Estimated by a model fitted to DFT

crystal	theory	remark	result
ZrGeO$_4$(001) grown on HgCdO$_2$(11-1)	surrogate r2SCAN+rVV10	-	work per unit area to separate the interface into two free surfaces 1 J m⁻²
Hf$_3$Al$_3$C$_5$(0001) grown on FeNi$_3$(111)	surrogate r2SCAN+rVV10	-	work per unit area to separate the interface into two free surfaces 3.73 J m⁻²
FeB(001) grown on LiF(100)	surrogate r2SCAN+rVV10	this method failed a lab check: work of separation	work per unit area to separate the interface into two free surfaces 0.62 J m⁻²
AgInO$_2$(01-12) grown on Ba$_3$P$_{14}$(010)	surrogate r2SCAN+rVV10	-	work per unit area to separate the interface into two free surfaces 0.88 J m⁻²
ZrTe$_3$(10-1) grown on Gd$_2$BiO$_2$(001)	surrogate r2SCAN+rVV10	-	work per unit area to separate the interface into two free surfaces 2.36 J m⁻²
P41212 SiO2(001) on Pbca HfO2(001)	surrogate r2SCAN+rVV10	-	work per unit area to separate the interface into two free surfaces 3.1 J m⁻²
Hf$_2$Si(211) grown on VH$_2$(110)	surrogate r2SCAN+rVV10	-	work per unit area to separate the interface into two free surfaces 3.3 J m⁻²
TiAl-terminated antiperovskite-structured Ti$_3$AlC(001)–Rh(001) interface	surrogate r2SCAN+rVV10	this method has passed no lab check, and failed one on pairs that react	reversible work per unit area to separate the interface into two free surfaces 5.11 J m⁻²